Surrogate-model predictions for known or invented materials:

crystal  symmetry  case  functional  remark  result
ScTaO$_{4}$  #12  -  ML-r2SCAN  without LO-TO splitting  highest zone-center phonon 890 cm-1
amorphous SiO$_{2}$/HfO$_{2}$ with a mixed-oxide dipole layer (75% Lu, 25% Ce)  -  -  ML-r2SCAN  a learned potential made the glass; this method failed a lab check; the HfO2 is largely crystalline  threshold shift -0.321 V
CsBiO$_{2}$ (1 0 0) surface  #15  -  ML-r2SCAN  -  ionization potential 4.03 eV
LiFe$_{6}$P$_{4}$ (1 2 1) surface  #25  -  ML-RPBE  -  adsorption energy of OH by RPBE -0.70 eV
V14SbTe2Se3  Pmm2  -  ML-r2SCAN  -  shear modulus 79 GPa
Zr  #191  Sr in dilute solid solution  ML-r2SCAN  -  heat of solution from its element 1.88 eV
hexagonal NdGa$_{2}$(10-11) with a CaFe2O4-type SrY$_{2}$O$_{4}$(100) overlayer, fit 3  -  -  ML-r2SCAN+rVV10  this method failed a lab check  work of separation 1.09 J/m²
LaNd$_{2}$Ta$_{2}$PO$_{12}$  #2  -  ML-r2SCAN  -  shear modulus 54 GPa
Rb$_{4}$GeCl$_{6}$  #229  -  ML-r2SCAN+rVV10  -  predicted band gap 3.99 eV
Cd(10-10)/single-layer WS$_{2}$ junction  -  -  ML-r2SCAN+rVV10 with HSE06 band edges  this method failed a lab check  electron barrier 0.49 eV
K4EuTlCuAgCl12  P4mm  -  ML-r2SCAN+rVV10  -  predicted band gap 0.00 eV
Sc$_{2}$Pt$_{3}$Ge$_{2}$  #55  -  ML-PBEsol  -  shear modulus 73 GPa
Sc$_{3}$Ir$_{3}$Al$_{2}$  #193  -  ML-r2SCAN  -  bulk modulus 150 GPa
SnO  #186  -  ML-HSEsol  without LO-TO splitting  highest zone-center phonon 523 cm-1
P63mc ZnO(11-20) on Pnma Ru2Si(010)  -  -  ML-r2SCAN+rVV10  this method failed a lab check  work of separation 2.06 J/m²
Fe$_{2}$Pt$_{3}$Au$_{4}$ (10-14) surface  #166  -  ML-r2SCAN  -  work function 5.00 eV
CsMg$_{4}$SbTe$_{3}$  #164  -  ML-HSE06  -  predicted band gap 1.93 eV
Y2HfTaTe  P-3  -  ML-PBEsol  -  resistivity at 300 K 91 μΩ cm
amorphous Zn39Si23W19Ga19 oxide  -  -  ML-r2SCAN  a learned potential made the glass  static dielectric constant 9.2
TiOS  #198  -  ML-r2SCAN  -  bulk modulus 153 GPa
double perovskite Sr$_{2}$CaTeO$_{6}$ (0 0 1) surface  -  -  ML-r2SCAN  -  adsorption energy of S by r2SCAN -0.21 eV
Ta$_{2}$NbW$_{5}$Co  #12  neutral niobium monovacancy, Nb-rich  ML-r2SCAN  -  formation energy 3.59 eV
film of L12 ThRh$_{3}$(111) on tetragonal AgInSe$_{2}$(101), fit 2  -  -  ML-r2SCAN+rVV10 with HSE06 band edges  this method failed a lab check  electron barrier -0.11 eV
Y  #194  V in dilute solid solution  ML-r2SCAN  -  heat of solution from its element 0.95 eV
rhombohedral CaCN$_{2}$(01-12) deposited on cubic GaAs(100)  -  -  ML-r2SCAN+rVV10 with HSE06 band edges  -  valence offset (film less substrate) -2.24 eV
C$_{14}$H$_{14}$INO$_{4}$  #2  -  ML-r2SCAN+rVV10  -  hole mass 8.8 m_e
Sn$_{2}$ThO$_{4}$  #129  -  ML-r2SCAN+U  -  shear modulus 27.3 GPa
Mg$_{2}$Cd$_{2}$Si$_{3}$SnP$_{8}$  #76  cadmium monovacancy, in the growth that favours it most  ML-r2SCAN with HSE06 band edges  further charges may be stable  formation energy with Fermi level in mid gap 2.05 eV
a-Ta$_{0.9}$Sr$_{0.1}$O$_{2.35}$ on a SiGe substrate  -  -  ML-r2SCAN with hybrid band edges  a learned potential made the glass; this method failed a lab check  electron barrier 1.07 eV
Pt2RhTe3  P21/m  -  ML-r2SCAN+rVV10  -  plasma frequency 3.44 eV
B$_{22}$H$_{30}$O$_{6}$Se$_{2}$  #2  -  ML-r2SCAN+rVV10  -  hole mass 10.4 m_e
Sc$_{3}$SbSe$_{3}$  #214  -  ML-r2SCAN  -  formation energy -1.69 eV/atom